Q: What does ML-r2SCAN give for K2Ra2BaO4 (space group P21/c)?
A: The mh is 2.40 mₑ.

Task: estimate the ML-r2SCAN result for K2ZnSiTe3Ag (space group Cm).
Answer: mh 0.80 mₑ